Estimates for ideal, clean interfaces

When Ba2NF (01-12)/rhombohedral alumina (0001) is calculated with surrogate r2SCAN+rVV10, the separation work is 1.67 J m⁻².
When Ba2BiSbO6 (01-12)/lanthanum nitride (100) is calculated with surrogate r2SCAN+rVV10, the separation work is 0.62 J m⁻².
When CoGa (110)/scandium trialuminide (100) is calculated with surrogate r2SCAN+rVV10, the separation work is 3.07 J m⁻².
When VIr3 (110)/TaRuSb (110) is calculated with surrogate r2SCAN+rVV10 (remark: this method failed a lab check: work of separation), the separation work is 4.22 J m⁻².
We ran surrogate r2SCAN+rVV10 on HoHg (111)/PtGeSe (010) (remark: this method failed a lab check: work of separation) and found that its separation work is 2.48 J m⁻².
We ran surrogate r2SCAN+rVV10 on Cmcm YSi(010) on R3m RbIO3(11-20) (remark: this method failed a lab check: work of separation) and found that its separation work is 2.86 J m⁻².
When zinc cyanamide (110)/strontium orthotitanate (110) is calculated with surrogate r2SCAN+rVV10, the separation work is 1.07 J m⁻².
We ran surrogate r2SCAN+rVV10 on I-4 Ni3P(110) on P-3m1 CaMg2As2(0001) (remark: this method failed a lab check: work of separation) and found that its separation work is 1.33 J m⁻².
We ran surrogate r2SCAN+rVV10 on the palladium (001)/hafnium oxide (001) (tetragonal zirconia structure) interface (remark: this method failed a lab check: a work of adhesion's change between two substrates) and found that its ideal work of separation (W_sep) is 1.3 J m⁻².
We ran surrogate r2SCAN+rVV10 on aluminum (100)/sodium chloride (110) (remark: this method failed a lab check: work of separation) and found that its separation work is 0.31 J m⁻².
We ran surrogate r2SCAN+rVV10 on NdHg (110)/cesium hydride (100) (remark: this method failed a lab check: work of separation) and found that its separation work is 0.54 J m⁻².
When CoPt (101)/scandium diboride (11-20) is calculated with surrogate r2SCAN+rVV10, the separation work is 3.86 J m⁻².